Estimated by a model fitted to DFT

When Ba3Nb2O8(0001) [R-3m] covered by K2UO4(001) [I4/mmm] is calculated with surrogate r2SCAN+rVV10, the interfacial work of separation is 0.5 J/m2.

When I4/mcm W5Si3(110) on I4/mmm In(001) is calculated with surrogate r2SCAN+rVV10, the interfacial work of separation is 2.4 J/m2.

We ran surrogate r2SCAN+rVV10 on Lu2O3(100) [Ia-3] covered by TaN(10-10) [P-6m2] (remark: this method failed a lab check: work of separation) and found that its interfacial work of separation is 1.4 J/m2.

We ran surrogate r2SCAN+rVV10 on TiTc(100) [Pm-3m] covered by ZrAl3(101) [I4/mmm] and found that its interfacial work of separation is 4.7 J/m2.

We ran surrogate r2SCAN+rVV10 on the Al3Sc(111)/MoB2(01−12) (rhombohedral MoB2 structure) interface (remark: this method has passed no lab check, and failed one on pairs that react) and found that its interfacial work of separation is 3.2 J/m2.

When F-43m NbRuSb(110) on P4/nmm BaZrN2(001) is calculated with surrogate r2SCAN+rVV10, the interfacial work of separation is 1.3 J/m2.

We ran surrogate r2SCAN+rVV10 on TiCoSb(110) [F-43m] covered by NbIr(110) [P4/mmm] (remark: this method failed a lab check: work of separation) and found that its interfacial work of separation is 4.1 J/m2.

We ran surrogate r2SCAN+rVV10 on FeP2(010) [Pnnm] covered by Tc(0001) [P6_3/mmc] (remark: this method failed a lab check: work of separation) and found that its interfacial work of separation is 4.6 J/m2.

We ran surrogate r2SCAN+rVV10 on P6222 TaGe2(10-10) on Fd-3m CoCr2O4(110) (remark: this method failed a lab check: work of separation) and found that its interfacial work of separation is 2.5 J/m2.

We ran surrogate r2SCAN+rVV10 on ZrCoBi(100) [F-43m] covered by DyNiSb(100) [F-43m] and found that its interfacial work of separation is 3.1 J/m2.

When CaAgAs(10-10) [P-62m] covered by Ru(10-10) [P6_3/mmc] is calculated with surrogate r2SCAN+rVV10 (remark: this method failed a lab check: work of separation), the interfacial work of separation is 3.1 J/m2.

We ran surrogate r2SCAN+rVV10 on the CuZn(110)/MoB(112) (α-MoB structure) interface (remark: this method has passed no lab check, and failed one on pairs that react) and found that its interfacial work of separation is 3.3 J/m2.

When AlN(11-20) [P6_3mc] covered by Cu3Sn(100) [Pmmn] is calculated with surrogate r2SCAN+rVV10 (remark: this method failed a lab check: work of separation), the interfacial work of separation is 1.6 J/m2.

We ran surrogate r2SCAN+rVV10 on Ta2O5(110) [C2/c] covered by HoTl(111) [Pm-3m] (remark: this method failed a lab check: work of separation) and found that its interfacial work of separation is 2.2 J/m2.

We ran surrogate r2SCAN+rVV10 on YN(100) [Fm-3m] covered by ZnO2H2(101) [P2_12_12_1] and found that its interfacial work of separation is 0.9 J/m2.

We ran surrogate r2SCAN+rVV10 on Ta2AlC(0001) [P6_3/mmc] covered by PaN(111) [Fm-3m] and found that its interfacial work of separation is 4.3 J/m2.

We ran surrogate r2SCAN+rVV10 on the Ga(010)/Nb-terminated NbB2(0001) (aluminium diboride structure) interface (remark: this method has passed no lab check, and failed one on pairs that react) and found that its interfacial work of separation is 3.9 J/m2.

When NaO(10-10) [P-62m] covered by C(110) [Fd-3m] is calculated with surrogate r2SCAN+rVV10, the interfacial work of separation is 1.4 J/m2.

We ran surrogate r2SCAN+rVV10 on R-3m Pt2Te3(0001) on P63mc CdS(0001)A (remark: this method failed a lab check: work of separation) and found that its interfacial work of separation is 0.3 J/m2.

When ZrTe(10-11) [P-6m2] covered by TiSi(110) [Pnma] is calculated with surrogate r2SCAN+rVV10, the interfacial work of separation is 2.5 J/m2.

When Pm-3n W(111) on P21/m Pt6Si5(001) is calculated with surrogate r2SCAN+rVV10, the interfacial work of separation is 5.2 J/m2.

We ran surrogate r2SCAN+rVV10 on SrO(100) [Fm-3m] covered by TaN(10-10) [P-6m2] (remark: this method failed a lab check: work of separation) and found that its interfacial work of separation is 0.7 J/m2.

We ran surrogate r2SCAN+rVV10 on TiN(100) [Fm-3m] covered by TiRu(111) [Pm-3m] and found that its interfacial work of separation is 2.6 J/m2.

We ran surrogate r2SCAN+rVV10 on Bi4Te3(10-14) [R-3m] covered by Cu(111) [Fm-3m] (remark: this method failed a lab check: work of separation) and found that its interfacial work of separation is 1.5 J/m2.